Output of a DFT surrogate for real and hypothetical materials.

Q: What does ML-r2SCAN+rVV10 give for a film of tetragonal Ba2OTe(001) on tetragonal Ga2Te5(100) (remark: this method failed a lab check)?
A: The work of separation is 0.24 J/m².

Q: What does ML-r2SCAN+rVV10 give for Pm-3m RuAl(111) on Pa-3 SrN2O6(100) (remark: this method failed a lab check)?
A: The work of separation is 1.44 J/m².

Task: estimate the ML-r2SCAN+rVV10 result for a film of γ′-Cu3Al(100) on trigonal MgAl2C2(0001) (remark: this method failed a lab check).
Answer: work of separation 1.61 J/m²

Task: estimate the ML-r2SCAN+rVV10 result for a film of monoclinic Nb2Se3(10-1) on tetragonal RbN3(101) (remark: this method failed a lab check).
Answer: work of separation 0.33 J/m²

Task: estimate the ML-r2SCAN+rVV10 result for a film of cubic BaF2(110) on cubic ScAs(100) (remark: this method failed a lab check).
Answer: work of separation 0.68 J/m²

Task: estimate the ML-r2SCAN+rVV10 result for a film of chalcopyrite CaGeN2(001) on cubic AlP(110), coincidence cell 2 (remark: this method failed a lab check).
Answer: work of separation 1.92 J/m²

Task: estimate the ML-r2SCAN+rVV10 result for a film of rhombohedral CdCl2(0001) on hexagonal InN(0001)A (remark: this method failed a lab check).
Answer: work of separation 0.54 J/m²

Q: What does ML-r2SCAN+rVV10 give for a film of cubic MgAl2O4(100) on tetragonal SnO(001) (remark: this method failed a lab check)?
A: The work of separation is 0.84 J/m².

Q: What does ML-r2SCAN+rVV10 give for P63/mmc Na3P(0001) on Pnma Ca2Sn(100) (remark: this method failed a lab check)?
A: The work of separation is 1.00 J/m².

Q: What does ML-r2SCAN+rVV10 give for Pm-3m ScAl3(100) on Pm-3m KMgF3(100), fit 3 (remark: this method failed a lab check)?
A: The work of separation is 0.70 J/m².

Q: What does ML-r2SCAN+rVV10 give for P4/nmm SrTiN2(001) on Cmcm Y3Ge4(001) (remark: this method failed a lab check)?
A: The work of separation is 1.29 J/m².

Task: estimate the ML-r2SCAN+rVV10 result for a film of orthorhombic MgTi2O5(110) on tetragonal CdAs2(110) (remark: this method failed a lab check).
Answer: work of separation 0.56 J/m²

Q: What does ML-r2SCAN+rVV10 give for a film of cubic NaCl(100) on rhombohedral NaErS2(10-14), coincidence cell 2 (remark: this method failed a lab check)?
A: The work of separation is 0.57 J/m².

Task: estimate the ML-r2SCAN+rVV10 result for a film of α-Mg3Sb2(0001) on tetragonal CuGaSe2(101) (remark: this method failed a lab check).
Answer: work of separation 0.80 J/m²

Task: estimate the ML-r2SCAN+rVV10 result for Fm-3m BaF2(110) on F-43m GaAs(100) (remark: this method failed a lab check).
Answer: work of separation 0.58 J/m²

Q: What does ML-r2SCAN+rVV10 give for a film of B2 HoMg(100) on A-type Nd2O3(0001) (remark: this method failed a lab check)?
A: The work of separation is 1.58 J/m².